Estimates, from a fitted model

# ML-estimated room-temperature thermal conductivity [W/(cm K)]; ML-estimated shear modulus [GPa]; ML-estimated melting temperature T_m [kelvin]
Ba4 Te10 Zr3, 0.0050 20.2 1600
Al1 Li1 S2, 0.104 23.4 1500
Ag1 Cs1 I2, 0.00262 5.5 700
Lu1 S2 Tl1, 0.0139 28.3 1600
Cd1 O4 Si1 Sr1, 0.0227 44.1 1800
As2 Cd1 Hf1, 0.0284 35.0 1500
Zn₀.₁₈Mg₀.₈₂Se, 0.0370 18.8 1600
Ag2 Cd1 Se4 Sn1 (space group I222), 0.0068 12.7 1100
Bi1 Na1 O1 Se1, 0.0092 23.4 1100
Cu1 Ge2 Te8 Yb2, 0.0063 16.2 1000
Al2 Lu2 O21 Si6 Yb2, 0.0465 72 2100
CuCo₀.₅₁Sn₁.₄₉S₄, 0.0099 29.7 1100
Ca₀.₈₃Sr₀.₁₇MoO₄, 0.0337 37.1 1700
Ag2 O6 Te1 Zr1, 0.0217 65 1500
Co1 Te1, 0.151 43.1 1300
Nd1 O8 Rb1 W2, 0.0243 38.3 1600
O2 P1, 0.050 18.0 610
Mn2 Te7, 0.0140 20.4 950
AgTa₀.₈Nb₀.₂O₃, 0.0192 74 1600
P₀.₉₄Pt₀.₀₆ (space group R-3m), 0.088 40.7 990
Ni1 Sc6 Se2, 0.0383 30.7 1700
Bi1 Mn2 Rb1 Te4, 0.0086 14.9 1100
VPRh, 0.083 99 1700
AgS3 (space group P-421m), 0.0081 11.2 610
Ca₀.₄Sr₀.₆Co₁.₉₂As₂, 0.123 41.0 1400
Ag6PSe5Cl, 0.00226 10.5 890
La2 Mo2 S7, 0.0193 37.4 1600
Er6 Ge6 O28 Ta1 Tm3, 0.0214 63 2000
F2 La2 O7 Ta2, 0.0195 58 2000
BrN, 0.0203 4.25 240
Sb6 Se10 Sn1, 0.0073 18.5 860
O2 Pb1 Sn1, 0.0303 23.9 1200